Estimated by a model fitted to DFT

At the ML-predicted HSE06 level, the Be_Ge-Si_Ge complex in rutile GeO2 (P42/mnm) (remark: shallow levels aren't counted) shows a -1/-2 level, VBM-referenced of 1.43 eV.
According to surrogate HSE06, the S_N-Se_N complex in wurtzite AlN (P63mc) (remark: shallow levels aren't counted) has a ε(+2/+1) − E_V of 4.75 eV.
According to ML-estimated HSE06, interstitial C adjacent to one Al atom in place of a host Ge atom in germanium (remark: shallow levels aren't counted) has a thermodynamic +1/0 level above the valence band of 0.08 eV.
At the estimated HSE06 level, the S-on-O substitution and the N-on-O substitution side by side in periclase (MgO) (remark: shallow levels aren't counted) shows a transition level above valence band (0/-1) of 2.74 eV.
At the surrogate HSE06 level, substitutional Sr on the Y site and one C atom in place of a host Y atom on neighbouring sites in bixbyite Y2O3 (remark: shallow levels aren't counted) shows a -2/-4 level, VBM-referenced of 4.93 eV.
At the ML-estimated HSE06 level, a nearest-neighbor pair of Ta replacing a Hf atom and Si in place of one O atom in monoclinic HfO2 (remark: shallow levels aren't counted) shows a +5/+3 thermodynamic level (from VBM) of 2.33 eV.
According to ML-HSE06, B on Ga's site next to Nb on Ga's site in α-GaN (remark: shallow levels aren't counted) has a E(+2/+1) − E_VBM of 2.11 eV.
According to ML-predicted HSE06, an interstitial Na atom as a nearest neighbour of C occupying one Zr site in ZrSiO4 (I41/amd) (remark: shallow levels aren't counted) has a location of ε(-1/-3) above the valence band edge of 5.28 eV.
According to ML-estimated HSE06, Zn substituting for Sn adjacent to the Cu interstitial in cassiterite (SnO2) (remark: shallow levels aren't counted) has a (+1/0) level measured from the valence band maximum of 1.22 eV.
According to ML-estimated HSE06, an extra, interstitial copper atom next to an extra, interstitial lithium atom in β-Ga2O3 (remark: shallow levels aren't counted) has a +2/0 level relative to the VBM of 3.66 eV.
According to ML-estimated HSE06, the Ga_C-Sc_C pair in C (Fd-3m) (remark: shallow levels aren't counted) has a transition level above valence band (-1/-2) of 5.14 eV.
According to estimated HSE06, a Fe_Ti substitution paired with an Y atom occupying a Ti site in anatase TiO2 (remark: shallow levels aren't counted) has a transition level above valence band (-1/-2) of 1.57 eV.